Properties predicted by machine learning for real and hypothetical materials (not calculations).

Ni2Ga3/GaP(110); ML-r²SCAN with HSE06 band edges (remark: this method failed a lab check); n-type SBH 1.29 eV
BaSi on c-BN(110); ML-r²SCAN with HSE06 band edges (remark: this method failed a lab check); n-type SBH 1.65 eV